A fitted model's guesses for known or invented materials (not simulated directly):

We ran ML-r2SCAN+rVV10 with HSE06 band edges on ZnSe2 (110) (Pa-3) deposited on Ca3Ti2O7 (110) (Cmc2_1) and found that its ΔE_v (ZnSe2 relative to Ca3Ti2O7) is 2.4 eV. We ran ML-r2SCAN+rVV10 with HSE06 band edges on La2Zr2O7 (110) (Fd-3m) deposited on Cu2O (110) (Pn-3m) and found that its ΔE_v (La2Zr2O7 relative to Cu2O) is -2.4 eV. We ran ML-r2SCAN+rVV10 with HSE06 band edges on R3m BaTiO3(11-20) on Fm-3m Mg2Ge(110) and found that its ΔE_v (BaTiO3 relative to Mg2Ge) is -3.6 eV. When V2O5 (001) (P2_1/m) deposited on Sr2TiO4 (001) (I4/mmm) is calculated with ML-r2SCAN+rVV10 with HSE06 band edges, the ΔE_v (V2O5 relative to Sr2TiO4) is -1.9 eV. When YScO3 (001) (Pnma) deposited on HfS2 (0001) (P-3m1) is calculated with ML-r2SCAN+rVV10 with HSE06 band edges, the ΔE_v (YScO3 relative to HfS2) is 0.1 eV. When I-42d CuGaTe2(110) on P-3m1 BaMg2Bi2(0001) is calculated with ML-r2SCAN+rVV10 with HSE06 band edges, the ΔE_v (CuGaTe2 relative to BaMg2Bi2) is -0.5 eV. We ran ML-r2SCAN+rVV10 with HSE06 band edges on PtF4 (100) (Fdd2) deposited on ZnTe (110) (F-43m) and found that its ΔE_v (PtF4 relative to ZnTe) is -1.9 eV. When MgO2H2 (0001) (P-3m1) deposited on ZnS (110) (F-43m) is calculated with ML-r2SCAN+rVV10 with HSE06 band edges, the ΔE_v (MgO2H2 relative to ZnS) is 1.2 eV. We ran ML-r2SCAN+rVV10 with HSE06 band edges on I41/amd YVO4(100) on I4/mmm Ca4P2O(001) and found that its ΔE_v (YVO4 relative to Ca4P2O) is -3.9 eV. When ZrCl2 (0001) (R3m) deposited on Ca2SnO4 (010) (Pbam), coincidence cell 2 is calculated with ML-r2SCAN+rVV10 with HSE06 band edges, the ΔE_v (ZrCl2 relative to Ca2SnO4) is 2.1 eV. When GeTe (11-20) (R3m) deposited on CaSc2O4 (001) (Pnma), coincidence cell 2 is calculated with ML-r2SCAN+rVV10 with HSE06 band edges, the ΔE_v (GeTe relative to CaSc2O4) is 3.2 eV. When WSe2 (0001) (P6_3/mmc) deposited on CaSb2O6 (10-12) (P-31m) is calculated with ML-r2SCAN+rVV10 with HSE06 band edges, the ΔE_v (WSe2 relative to CaSb2O6) is 3.4 eV. We ran ML-r2SCAN+rVV10 with HSE06 band edges on RbErS2 (10-14) (R-3m) deposited on Sb2S3 (100) (Pnma) (remark: 4f levels left out) and found that its ΔE_v (RbErS2 relative to Sb2S3) is 0.1 eV. When Cmc21 K2S3(110) on Ibam SiS2(100) is calculated with ML-r2SCAN+rVV10 with HSE06 band edges, the ΔE_v (K2S3 relative to SiS2) is 2.3 eV. We ran ML-r2SCAN+rVV10 with HSE06 band edges on BiF3 (101) (Pnma) deposited on ErAuSn (110) (F-43m), coincidence cell 3 (remark: 4f levels left out) and found that its ΔE_v (BiF3 relative to ErAuSn) is -4.8 eV. When ZnS (100) (F-43m) deposited on WO3 (001) (P4/nmm), coincidence cell 2 is calculated with ML-r2SCAN+rVV10 with HSE06 band edges, the ΔE_v (ZnS relative to WO3) is 1.7 eV. We ran ML-r2SCAN+rVV10 with HSE06 band edges on MoSe2 (0001) (P6_3/mmc) deposited on CsF (110) (Fm-3m), coincidence cell 3 and found that its ΔE_v (MoSe2 relative to CsF) is 1.8 eV. We ran ML-r2SCAN+rVV10 with HSE06 band edges on CaO2H2 (0001) (P-3m1) deposited on CdZnTe2 (100) (P-4m2) [zincblende (110)] and found that its ΔE_v (CaO2H2 relative to CdZnTe2) is -0.8 eV. We ran ML-r2SCAN+rVV10 with HSE06 band edges on LiF (100) (Fm-3m) deposited on Cu2GeSe3 (010) (Cc) and found that its ΔE_v (LiF relative to Cu2GeSe3) is -5.1 eV. We ran ML-r2SCAN+rVV10 with HSE06 band edges on R-3 CaSnO3(0001) on C2/c Nb2O5(100) and found that its ΔE_v (CaSnO3 relative to Nb2O5) is 0.8 eV. We ran ML-r2SCAN+rVV10 with HSE06 band edges on Al2O3 (01-12) (R-3c) deposited on Ba2Bi2O5 (100) (P2_1/c) and found that its ΔE_v (Al2O3 relative to Ba2Bi2O5) is -1.6 eV. We ran ML-r2SCAN+rVV10 with HSE06 band edges on MoO3 (100) (Pnma) deposited on KErS2 (10-14) (R-3m) (remark: 4f levels left out) and found that its ΔE_v (MoO3 relative to KErS2) is -2.6 eV. We ran ML-r2SCAN+rVV10 with HSE06 band edges on ZnCr2O4 (111) (Fd-3m) deposited on GeTe (100) (Fm-3m) and found that its ΔE_v (ZnCr2O4 relative to GeTe) is -2.3 eV. When R-3c ScBO3(10-11) on I41/a HfGeO4(001) is calculated with ML-r2SCAN+rVV10 with HSE06 band edges, the ΔE_v (ScBO3 relative to HfGeO4) is 0.6 eV.